A fitted model's guesses for real and hypothetical materials.

ML-r2SCAN meta-GGA predicts that AlCoRuSi (F-43m) has a spectral position of the reflectivity minimum of 495 nm.
ML-r2SCAN meta-GGA gives Au4Cu3 (I4/mmm) an RMS Fermi velocity of 11.2 ×10⁵ m/s.
ML-r2SCAN meta-GGA predicts that Mg5Zn2Ti (I4/mmm) has a Poisson ratio of 0.256.
ML-r2SCAN meta-GGA predicts that Ca10Al5Zn3Rh (Fmmm) has a reflectance at 633 nm of 61.0 %.